Estimates for ideal, clean interfaces

P6/mmm LaGa2(10-11) on Fm-3m BaF2(111) | surrogate r²SCAN+rVV10 (remark: this method failed a lab check: work of separation) | work of separation 0.6 J/m²
Cmcm InI(010)/P-3m1 Rb<sub>2</sub>PtC<sub>2</sub>(10-10) interface | surrogate r²SCAN+rVV10 | work of separation 0.4 J/m²
Pbcn Mo2C(111) on P42/mnm MoO2(001) | surrogate r²SCAN+rVV10 | work of separation 2.9 J/m²
Pnma BaCl<sub>2</sub>(001)/I4/m Ga<sub>2</sub>Te<sub>5</sub>(100) interface | surrogate r²SCAN+rVV10 | work of separation 0.2 J/m²